Surrogate-model predictions

ZrH2(101) on top of Zr(0001) was studied in estimated r2SCAN+rVV10, where its work of separation equals 2.8 J/m^2. Nb(111) on top of Sr(0001) was studied in estimated r2SCAN+rVV10, where its work of separation equals 1.8 J/m^2. LiGa(100) on top of CuAu(001) was studied in estimated r2SCAN+rVV10, where its work of separation equals 2.6 J/m^2. RuB2(110) on top of Na(110) was studied in estimated r2SCAN+rVV10, where its work of separation equals 1.9 J/m^2. Within estimated r2SCAN+rVV10, GaP(110) on top of DyCl3(010) is found to have a work of separation of 0.2 J/m^2. Within estimated r2SCAN+rVV10, Pm-3n Mo3Ge(100) on Fm-3m ThGe(100) is found to have a work of separation of 2.7 J/m^2. Pt2Si(112) on top of V(100) was studied in estimated r2SCAN+rVV10, where its work of separation equals 4.4 J/m^2. Within estimated r2SCAN+rVV10, TaS2(0001) on top of Ti6O(0001) is found to have a work of separation of 3.4 J/m^2. CdZnTe2(112) [zincblende (110)] on top of HgI2(001) was studied in estimated r2SCAN+rVV10, where its work of separation equals 0.2 J/m^2. Within estimated r2SCAN+rVV10, TaSi2(0001) on top of YB4(100) is found to have a work of separation of 3 J/m^2. Within estimated r2SCAN+rVV10, Pnnm CuSe2(010) on F-43m ScNiBi(110) (remark: this method failed a lab check: work of separation) is found to have a work of separation of 1.6 J/m^2. Within estimated r2SCAN+rVV10, MgCN2(01-12) on top of La2GeI2(0001) is found to have a work of separation of 0.2 J/m^2.